Output of a DFT surrogate (not first-principles results):

Task: estimate the ML-r2SCAN+rVV10 with HSE06 band edges result for F-43m CdTe(110) on P42/mnm Bi2MgO6(100).
Answer: valence offset (film less substrate) 1.59 eV

Q: What does ML-r2SCAN+rVV10 with HSE06 band edges give for the tetragonal thorium oxysulfide (001)/hexagonal aluminum nitride (11-20) heterojunction?
A: The valence offset (film less substrate) is 0.44 eV.